{"formula": "CaTaF7", "sg": "P21/m", "case": "F vacancy, in the growth that favours it most", "xc": "ML-r²SCAN with HSE06 band edges", "remark": "further charges may be stable", "defect formation enthalpy with the Fermi energy at midgap [eV]": -1.36}
{"formula": "Hg4BeSe5", "sg": "I-4", "case": "Li on Hg's site, in the growth that favours it most", "xc": "ML-r²SCAN+rVV10 with HSE06 band edges", "remark": "further charges may be stable", "defect formation enthalpy with the Fermi energy at midgap [eV]": 0.27}
{"formula": "scandium orthovanadate (ScVO4)", "sg": "#141", "case": "substitutional calcium on the scandium site", "xc": "an ML model of the study of a defect (r²SCAN, against HSE06's band edges, with one trapped carrier's self-interaction removed)", "remark": "further charges may be stable", "defect formation enthalpy at mid-gap E_F under the growth conditions most favourable to the defect [eV]": 1.02}
{"formula": "KZn2BO3Cl2", "sg": "#155", "case": "substitutional manganese on the zinc site, growth conditions giving the lowest defect formation energy", "xc": "ML-r²SCAN with HSE06 band edges", "remark": "further charges may be stable", "defect formation enthalpy with the Fermi energy at midgap [eV]": 0.41}
{"formula": "lithium indium ditelluride (LiInTe2)", "sg": "#122", "case": "antisite indium on the tellurium sublattice, growth conditions giving the lowest defect formation energy", "xc": "ML-r²SCAN+rVV10 with HSE06 band edges", "remark": "further charges may be stable", "defect formation enthalpy with the Fermi energy at midgap [eV]": 2.13}
{"formula": "ZnSr2N2", "sg": "#139", "case": "substitutional terbium on the strontium site, growth conditions giving the lowest defect formation energy", "xc": "ML-r²SCAN with HSE06 band edges", "remark": "further charges may be stable", "defect formation enthalpy with the Fermi energy at midgap [eV]": 0.28}
{"formula": "Al2K2TeS3", "sg": "#5", "case": "antisite sulfur on the aluminum sublattice, growth conditions giving the lowest defect formation energy", "xc": "ML-r²SCAN with HSE06 band edges", "remark": "further charges may be stable", "defect formation enthalpy with the Fermi energy at midgap [eV]": 2.93}
{"formula": "SrGa2As2", "sg": "P2/m", "case": "interstitial H, in the growth that favours it most", "xc": "ML-r²SCAN with HSE06 band edges", "remark": "further charges may be stable", "defect formation enthalpy with the Fermi energy at midgap [eV]": 1.39}
{"formula": "TaCuS3", "sg": "#62", "case": "interstitial hydrogen", "xc": "an ML model of the study of a defect (r²SCAN, against HSE06's band edges)", "remark": "further charges may be stable", "defect formation enthalpy at mid-gap E_F under the growth conditions most favourable to the defect [eV]": 0.90}
{"formula": "Zn5Se4O", "sg": "#44", "case": "substitutional europium on the zinc site, growth conditions giving the lowest defect formation energy", "xc": "ML-r²SCAN+rVV10 with HSE06 band edges", "remark": "further charges may be stable", "defect formation enthalpy with the Fermi energy at midgap [eV]": 1.46}
{"formula": "Sc3AsS3", "sg": "#76", "case": "interstitial hydrogen", "xc": "an ML model of the study of a defect (r²SCAN+rVV10, against HSE06's band edges)", "remark": "further charges may be stable", "defect formation enthalpy at mid-gap E_F under the growth conditions most favourable to the defect [eV]": 0.93}
{"formula": "CuAg2PSe4", "sg": "#146", "case": "vacant phosphorus site, growth conditions giving the lowest defect formation energy", "xc": "ML-r²SCAN+rVV10 with HSE06 band edges", "remark": "further charges may be stable", "defect formation enthalpy with the Fermi energy at midgap [eV]": 1.59}
{"formula": "strontium gallate (SrGa2O4)", "sg": "#14", "case": "substitutional nitrogen on the oxygen site, growth conditions giving the lowest defect formation energy", "xc": "ML-r²SCAN with HSE06 band edges", "remark": "further charges may be stable", "defect formation enthalpy with the Fermi energy at midgap [eV]": 2.22}
{"formula": "Ge2Si4As", "sg": "P-3m1", "case": "As on Si's site, in the growth that favours it most", "xc": "ML-r²SCAN with HSE06 band edges", "remark": "further charges may be stable", "defect formation enthalpy with the Fermi energy at midgap [eV]": 0.70}
{"formula": "YGaO3", "sg": "Pnma", "case": "interstitial F", "xc": "an ML model of the study of a defect (r²SCAN, against HSE06's band edges)", "remark": "further charges may be stable", "defect formation enthalpy at mid-gap E_F under the growth conditions most favourable to the defect [eV]": 3.69}
{"formula": "IrY3O6", "sg": "#148", "case": "vacant oxygen site, growth conditions giving the lowest defect formation energy", "xc": "ML-r²SCAN with HSE06 band edges", "remark": "further charges may be stable", "defect formation enthalpy with the Fermi energy at midgap [eV]": 3.08}
{"formula": "SnZnAsP", "sg": "#24", "case": "substitutional vanadium on the zinc site, growth conditions giving the lowest defect formation energy", "xc": "ML-r²SCAN with HSE06 band edges", "remark": "further charges may be stable", "defect formation enthalpy with the Fermi energy at midgap [eV]": 1.38}
{"formula": "BaGeSi3O9", "sg": "#188", "case": "substitutional aluminum on the germanium site, growth conditions giving the lowest defect formation energy", "xc": "ML-r²SCAN with HSE06 band edges", "remark": "further charges may be stable", "defect formation enthalpy with the Fermi energy at midgap [eV]": -0.12}
{"formula": "Bi2Te2Se", "sg": "#166", "case": "interstitial fluorine, growth conditions giving the lowest defect formation energy", "xc": "ML-r²SCAN+rVV10 with HSE06 band edges", "remark": "further charges may be stable", "defect formation enthalpy with the Fermi energy at midgap [eV]": 0.96}
{"formula": "tungstia (WO3)", "sg": "#62", "case": "substitutional titanium on the oxygen site", "xc": "an ML model of the study of a defect (r²SCAN, against HSE06's band edges)", "remark": "further charges may be stable", "defect formation enthalpy at mid-gap E_F under the growth conditions most favourable to the defect [eV]": -0.68}
{"formula": "AlInAs2", "sg": "#122", "case": "substitutional carbon on the arsenic site, growth conditions giving the lowest defect formation energy", "xc": "ML-r²SCAN+rVV10 with HSE06 band edges", "remark": "further charges may be stable", "defect formation enthalpy with the Fermi energy at midgap [eV]": 1.78}
{"formula": "MgZnO2", "sg": "I41/amd", "case": "Ni on Mg's site", "xc": "an ML model of the study of a defect (r²SCAN, against HSE06's band edges)", "remark": "further charges may be stable", "defect formation enthalpy at mid-gap E_F under the growth conditions most favourable to the defect [eV]": 0.07}
{"formula": "NbTa3Li4O12", "sg": "#146", "case": "substitutional tungsten on the niobium site", "xc": "an ML model of the study of a defect (r²SCAN, against HSE06's band edges)", "remark": "further charges may be stable", "defect formation enthalpy at mid-gap E_F under the growth conditions most favourable to the defect [eV]": -1.44}
{"formula": "zirconium triselenide (ZrSe3)", "sg": "#11", "case": "substitutional nitrogen on the selenium site, growth conditions giving the lowest defect formation energy", "xc": "ML-r²SCAN+rVV10 with HSE06 band edges", "remark": "further charges may be stable", "defect formation enthalpy with the Fermi energy at midgap [eV]": 2.66}